Surrogate-model predictions

tetragonal Mo5Si3(101) with a cubic LaRu2(111) overlayer by ML-r2SCAN+rVV10 => work of interfacial separation 3.38 J m-2
tetragonal K2PtCl4(111) with a tetragonal Hf3Si2(111) overlayer by ML-r2SCAN+rVV10 (remark: this method failed a lab check: work of separation) => work of interfacial separation 2.43 J m-2
cubic Rb2Se(110) with a cubic CoCr2O4(110) overlayer by ML-r2SCAN+rVV10 => work of interfacial separation 1.23 J m-2
tetragonal Hf2Ge(112) with a hexagonal Ti(0001) overlayer by ML-r2SCAN+rVV10 => work of interfacial separation 3.96 J m-2
F-43m NiMnSb(100) on P-1 Nb2Se9(001) by ML-r2SCAN+rVV10 (remark: this method failed a lab check: work of separation) => work of interfacial separation 2.07 J m-2
hexagonal BN(0001) with a tetragonal BAsO4(100) overlayer by ML-r2SCAN+rVV10 => work of interfacial separation 0.26 J m-2
orthorhombic Ca3SiO(110) with a trigonal Sc2C(10-10) overlayer by ML-r2SCAN+rVV10 (remark: this method failed a lab check: work of separation) => work of interfacial separation 1.23 J m-2
trigonal CaCd2P2(0001) with a tetragonal Pd4S(110) overlayer by ML-r2SCAN+rVV10 (remark: this method failed a lab check: work of separation) => work of interfacial separation 2.2 J m-2
Cmme Pb2OClF(111) on P-3m1 AgScSe2(10-10) by ML-r2SCAN+rVV10 => work of interfacial separation 1.05 J m-2
Ta(110) bonded to RuB2(110) (ruthenium diboride structure) by ML-r2SCAN+rVV10 (remark: this method has passed no lab check, and failed one on pairs that react) => work of separation (WoS) 5.42 J m-2
hexagonal MoTe2(0001) with a cubic FeSi(100) overlayer by ML-r2SCAN+rVV10 => work of interfacial separation 1.09 J m-2
Mg(0001) bonded to Al-terminated V2AlC(0001) (211 MAX structure) by ML-r2SCAN+rVV10 (remark: this method has passed no lab check, and failed one on pairs that react) => work of separation (WoS) 1.68 J m-2
orthorhombic FeP2(010) with a cubic TmMg(100) overlayer by ML-r2SCAN+rVV10 (remark: this method failed a lab check: work of separation) => work of interfacial separation 3.3 J m-2
orthorhombic CaZrO3(100) with a body-centered cubic Mo(110) overlayer by ML-r2SCAN+rVV10 (remark: this method failed a lab check: work of separation) => work of interfacial separation 2.12 J m-2
Ga(010) bonded to Pd-terminated PdCoO2(0001) (delafossite structure) by ML-r2SCAN+rVV10 (remark: this method has passed no lab check, and failed one on pairs that react) => work of separation (WoS) 4.11 J m-2
cubic K2PtCl6(110) with an orthorhombic P2O5(100) overlayer by ML-r2SCAN+rVV10 => work of interfacial separation 0.19 J m-2
monoclinic Ba2ZnO3(001) with a cubic SrMg(110) overlayer by ML-r2SCAN+rVV10 (remark: this method failed a lab check: work of separation) => work of interfacial separation 0.84 J m-2
β-BeO2H2(001) with a matlockite-type BaHCl(001) overlayer by ML-r2SCAN+rVV10 => work of interfacial separation 0.6 J m-2
Al(001) bonded to TiAl-terminated Ti3AlN(111) (antiperovskite structure) by ML-r2SCAN+rVV10 (remark: this method has passed no lab check, and failed one on pairs that react) => work of separation (WoS) 3.24 J m-2
Pmmn CuTe(001) on Pm-3m TaIr3(111) by ML-r2SCAN+rVV10 => work of interfacial separation 1.63 J m-2
tetragonal Ba2SnO4(001) with a tetragonal TiAl(101) overlayer by ML-r2SCAN+rVV10 (remark: this method failed a lab check: work of separation) => work of interfacial separation 1.2 J m-2
cubic BaMoO3(100) with a cubic V3Ge(100) overlayer by ML-r2SCAN+rVV10 => work of interfacial separation 3.22 J m-2
Nb(110) on B-ended TaB2(0001) (aluminium diboride structure) by ML-r2SCAN+rVV10 (remark: this method has passed no lab check, and failed one on pairs that react) => work of separation (WoS) 5.81 J m-2
orthorhombic Ni3B(010) with a CaF2-type NiSi2(111) overlayer by ML-r2SCAN+rVV10 => work of interfacial separation 4.85 J m-2